According to ML-r²SCAN with HSE06 band edges, a Cl-for-O substitution in Mg3ZnO4 (P4/mmm, #123) (remark: further charges may be stable) has a transition level ε(0/+1) measured from the VBM of 4.53 eV.
According to ML-r²SCAN with HSE06 band edges, Zr on Sc's site in ScNbO4 (P2/c) (remark: further charges may be stable) has a transition level ε(0/+1) measured from the VBM of 4.42 eV.
According to ML-r²SCAN with HSE06 band edges, Ni on Zn's site in BaLa2ZnS5 (I4/mcm) (remark: further charges may be stable) has a transition level ε(0/+1) measured from the VBM of 0.44 eV.
According to ML-r²SCAN+rVV10 with HSE06 band edges, As on Se's site in NaAuSe4 (P212121) (remark: further charges may be stable) has a transition level ε(0/+1) measured from the VBM of 0.38 eV.